Neural-network predictions for known or invented materials

ML-r²SCAN and r²SCAN+rVV10 gives Ag2SrGeSeS3 in P1 a total (electronic + ionic) dielectric constant of 13.
ML-r²SCAN+rVV10 predicts that Si8H8BrAsO2 in P21 has an effective mass of electrons of 1.7 m_0.
ML-r²SCAN+rVV10 gives Ru(0001) on OsB2(210) (ruthenium diboride structure) (remark: this method failed a lab check) an ideal work of separation (W_sep) of 4.2 J/m^2.
ML-r²SCAN predicts that the (211) surface of TlBa3Zr2Ta2O12 in P-42m has a surface energy σ of 1.2 J/m^2.
an ML model of an optimally tuned hybrid with spin-orbit coupling predicts that HBeSBr in Pna21 has an estimated bandgap of 6.7 eV.
ML-r²SCAN+rVV10 predicts that 2L-Li2Pt(TeH)6 (remark: this method failed a lab check) has an interfacial work of separation of 0.31 J/m^2.
ML-r²SCAN with HSE06 band edges predicts that Na on Ca's site in Ca3SiO in Imma (in the growth that favours it most) (remark: further charges may be stable) has an energy of defect formation with the Fermi level at the gap centre of 0.1 eV.
ML-r²SCAN predicts that PdNi2Ti3 in P4/mmm has an elastic shear modulus of 51 GPa.
ML-r²SCAN predicts that the (101) stannite SnCdAg2S4 surface (from the bulk band edges) has a valence band maximum below the vacuum level of 5.8 eV.
ML-r²SCAN gives Va_F^0 in ScCa2F7 in P2_1/c (F-rich) a formation energy E_f of 6.6 eV.
ML-r²SCAN gives a-Si0.49Mg0.41Sc0.1O1.12N0.28 (remark: a learned potential made the glass) a formation energy per atom (ΔEf) of -2.6 eV/atom.
ML-r²SCAN+rVV10 predicts that P-4m2 Si3Ge(112) [diamond structure (110)] on P63/mmc WSe2(0001) (remark: this method failed a lab check) has a separation work of 0.3 J/m^2.
ML-HSE predicts that Bi3RhBr8Cl4 in P21 has an estimated bandgap of 2.8 eV.
ML-r²SCAN predicts that MgGaCr4 in F-43m has a Drude plasma energy ħΩ_p of 2.6 eV.
ML-r²SCANh gives Sn7AsO16 in P2_1 an estimated bandgap of 0.4 eV.
ML-r²SCAN+D3 predicts that a-S54As40Se6 (remark: a learned potential made the glass) has a formation energy per atom (ΔEf) of 0.0 eV/atom.
ML-HSE gives In_Pb in lead(II) sulfide in Fm-3m (remark: further charges may be stable) a transition level ε(0/−1) measured from the VBM of 0.4 eV.
ML-r²SCAN gives InZr3HfAsN2 in Pm a Drude plasma energy ħΩ_p of 3.1 eV.
ML-r²SCAN gives ZnPt2Ni in Cmmm an elastic shear modulus of 85 GPa.
ML-r²SCAN+rVV10 with HSE06 band edges gives Re(0001) on BaO(001) (rock salt structure) an n-type Schottky barrier height of 1.0 eV.
ML-r²SCAN+rVV10 with HSE06 band edges predicts that CoAl(110) on a rutile-type ZnF2(110) substrate has an n-type Schottky barrier height of 1.4 eV.
ML-r²SCAN predicts that the (10-11) CdBa2P2 surface in P31c has a surface energy σ of 0.6 J/m^2.
ML-HSE predicts that Ni8Sn7Be16FeAs32 in P-4 has an estimated bandgap of 0.1 eV.
ML-r²SCAN+rVV10 predicts that ZrTe2(0001) deposited on Li2S(110) (remark: this method failed a lab check) has a separation work of 0.2 J/m^2.
ML-r²SCAN predicts that a Tc3Pt electrode on a-SiO2 (remark: a learned potential made the glass) has an unrelaxed W_sep of 1.0 J/m^2.
an ML model of a dielectric-dependent hybrid with spin–orbit coupling gives NaSbO3/BaTiO3 (substrate: SrTiO3(001)) (remark: this method failed a lab check) a valence band offset Ev(first layer) − Ev(second layer) of -1.2 eV.
ML-r²SCAN+rVV10 gives amorphous Ga70In16Mo14 oxide (remark: a learned potential made the glass) a formation energy per atom (E_form) of -2.0 eV/atom.
ML-r²SCAN predicts that CuNd2KSe4 in Cmcm has a bulk modulus K of 46 GPa.
ML-r²SCAN predicts that Ca2TeSb2 in Cmmm has an estimated bandgap of 0.0 eV.
ML-r²SCAN+rVV10 predicts that C16H11NOS in Cc has a bulk modulus K of 12 GPa.
ML-PBEsol with spin–orbit coupling gives ThScGa2Ag2Pt in P-3m1 a resistivity ρ at 300 K of 41 micro-ohm cm.
ML-r²SCAN gives the (910) CuNa2AsSe2S2 surface in C2 a surface energy σ of 0.3 J/m^2.